Rough figures, taken from calculations and perturbed at random

| crystal | system | method | remark | result |
|---|---|---|---|---|
| m-hafnium(IV) oxide | N–In complex (N_O–In_Hf) | approximate HSE06 | the host may rearrange around In_Hf(+1); the host may rearrange around N_O(+6); N_O(+6) may not be converged | Eb (Fermi level at the host's own trapped hole's level, energy cost of separating the pair) 1.18 eV |
| aluminium nitride | B–B complex (B_Al–B_Al) | approximate HSE06 | - | Eb ((B_Al-B_Al)^• from B_Al^× + B_Al^•, energy cost of separating the pair) 0.77 eV |